At the ML-r2SCAN+rVV10 with HSE06 band edges level, a film of Fm-3m PbS (100) on Fm-3m BaS (100) shows a VBM of PbS relative to BaS of 1.57 eV. According to ML-r²SCAN, Y-Si metallic glass (19 at.% Si, balance Y) (remark: a learned potential made the glass) has a formation energy per atom of -0.23 eV atom⁻¹.